Learned estimates of DFT results for possibly hypothetical materials (not simulated directly):

When the HoS(100)/monoclinic Ga2O3(100) interface is calculated with ML-r²SCAN+rVV10 (remark: this method failed a lab check), the ideal work of separation is 1.2 J/m2.
When O vacancy (V_O) diffusion in C5H9NO2 in P2_12_12_1, #19 (ion charge: -2, path: the easiest) is calculated with ML-r²SCAN on a learned potential's paths, the E_mig is 1.0 eV.
When ThH2-structured Pt2Si(101) covered by Co(0001) is calculated with ML-r²SCAN+rVV10 (remark: this method failed a lab check), the ideal work of separation is 3.2 J/m2.
We ran ML-G0W0 with spin-orbit coupling on K2ScIO6 in R-3m, #166 and found that its predicted electronic band gap is 5.0 eV.
We ran an ML model of the study of a defect (r²SCAN, against HSE06's band edges) on interstitial H in NbIrGe in F-43m (remark: further charges may be stable) and found that its E_f(defect) at E_F = (E_V + E_C)/2 for the most favorable chemical potentials is 1.4 eV.
When FeB3Ti2O10 in P2_1, #4 is calculated with ML-r²SCAN+U, the hole mass is 4 m_0.
We ran ML-HSE06 with spin–orbit coupling on Al0.25Ga0.75As/ZnS0.1875Se0.8125 on ZnSe(001) (remark: this method failed a lab check) and found that its E_v(first layer) - E_v(second layer) is 0.9 eV.
We ran ML-r²SCAN with hybrid band edges on amorphous Mg0.7Al0.3O1.15 on monolayer MoTe2 (remark: a learned potential made the glass; this method failed a lab check) and found that its conduction band offset (insulator relative to the semiconductor) is 2.4 eV.
We ran ML-r2SCAN meta-GGA on the (11-23) surface of SrMg3Ge2N5 in R-3 and found that its ionization potential is 3.3 eV.
When Cd-site In in CdZnSe2 in Cm, #8 is calculated with ML-r²SCAN+rVV10 with HSE06 band edges (remark: further charges may be stable), the donor level (0/1+) above E_v is 1.8 eV.
When a-Si0.68Mg0.23La0.09O1.72 is calculated with ML-r²SCAN+rVV10 (remark: a learned potential made the glass), the formation energy per atom (E_form) is -3.1 eV/atom.
When LaIr5 in contact with Si(110), with Ti segregated at the interface is calculated with ML-r²SCAN with HSE06 band edges (remark: this method failed a lab check), the electron barrier height is 0.6 eV.
When YRhPb in Pnma is calculated with ML-r2SCAN meta-GGA, the ΔE_f is -0.7 eV/atom.
We ran ML-r2SCAN meta-GGA on the (105) surface of SrPd2P2 in I4/mmm and found that its workfunction is 3.2 eV.
We ran ML-HSE06 hybrid DFT on Sc13Ag2 in P-1, #2 and found that its predicted electronic band gap is 0.0 eV.
We ran ML-r²SCAN+rVV10 on VCd2P2Se2O6 in P4_1, #76 (at 300 K) and found that its lattice thermal conductivity κ_pure of isotopically pure material is 1.3 W/m·K.